HoRh(110) covered by Lu(0001) by ML-r2SCAN+rVV10 => junction contact potential -0.18 eV
PdAs<sub>2</sub>(100) covered by Li(100) by ML-r2SCAN+rVV10 => junction contact potential -2.03 eV
HfSi<sub>2</sub>(010) covered by Pd<sub>7</sub>Se<sub>4</sub>(010) by ML-r2SCAN+rVV10 => junction contact potential 0.98 eV
NdPt<sub>2</sub>(111) covered by Ta<sub>5</sub>Ge<sub>3</sub>(101), fit 4 by ML-r2SCAN+rVV10 => junction contact potential 0.07 eV
P63/mmc C(0001) on Cmcm NbB(010), fit 3 by ML-r2SCAN+rVV10 => junction contact potential 0.39 eV
P-6m2 MoP(10-11) on P63/mmc Nd(0001) by ML-r2SCAN+rVV10 => junction contact potential 1.10 eV
Zr(0001) covered by Li(110) by ML-r2SCAN+rVV10 => junction contact potential -1.16 eV
Mo(100) covered by CoB(110), fit 3 by ML-r2SCAN+rVV10 => junction contact potential 1.29 eV